Estimates for ideal, clean interfaces

When Ge(110) with a Ti3B4(001) overlayer is calculated with ML-estimated r2SCAN+rVV10 (remark: this method failed a lab check: work of separation), the W_sep is 2.93 J m⁻². When ZnCN2(110) with a Zr2Ni(101) overlayer is calculated with ML-estimated r2SCAN+rVV10 (remark: this method failed a lab check: work of separation), the W_sep is 1.7 J m⁻². When Pa-3 SrN2O6(110) on Fm-3m Rb2Se(110) is calculated with ML-estimated r2SCAN+rVV10, the W_sep is 0.54 J m⁻². We ran ML-estimated r2SCAN+rVV10 on Ti2GaC(0001) with a ScB12(111) overlayer and found that its W_sep is 8.41 J m⁻². We ran ML-estimated r2SCAN+rVV10 on YbIn(100) with a Hf3Ge(110) overlayer and found that its W_sep is 3.23 J m⁻². We ran ML-estimated r2SCAN+rVV10 on Pt(110) with a MoSi2(110) overlayer and found that its W_sep is 4.87 J m⁻². We ran ML-estimated r2SCAN+rVV10 on ZnGa2Te4(100) with a RbAu(110) overlayer and found that its W_sep is 0.45 J m⁻². We ran ML-estimated r2SCAN+rVV10 on I-42d MgSiAs2(101) on Fm-3m SnF3(100) and found that its W_sep is 0.86 J m⁻². When Pm-3m BaZrO3(100) on P-3m1 SrMg2Sb2(0001) is calculated with ML-estimated r2SCAN+rVV10, the W_sep is 1.29 J m⁻². We ran ML-estimated r2SCAN+rVV10 on ScPt3(100) with an Ag(110) overlayer and found that its W_sep is 2.96 J m⁻². When Sc(0001) on ThO2(110) (fluorite structure) is calculated with ML-estimated r2SCAN+rVV10 (remark: this method failed a lab check: a work of adhesion's change between two substrates), the W_sep is 1.69 J m⁻². We ran ML-estimated r2SCAN+rVV10 on δ-NbN(100) with a Ru4Si3(001) overlayer and found that its W_sep is 2.65 J m⁻². We ran ML-estimated r2SCAN+rVV10 on SrNbO3(010) with a Ti3AlN(100) overlayer and found that its W_sep is 3.8 J m⁻². We ran ML-estimated r2SCAN+rVV10 on P-3m1 Ta2C(01-11) on Fm-3m Rb2Se(110) (remark: this method failed a lab check: work of separation) and found that its W_sep is 1.07 J m⁻². When HfTe3(001) with a TaP(001) overlayer is calculated with ML-estimated r2SCAN+rVV10, the W_sep is 2.83 J m⁻². When Cu(110) with a TiC(100) overlayer is calculated with ML-estimated r2SCAN+rVV10, the W_sep is 2.22 J m⁻².